Properties predicted by machine learning (not simulated directly)

At the ML-r²SCAN+rVV10 level, CuAu2S [Pmm2] shows a predicted band gap of 0.00 eV.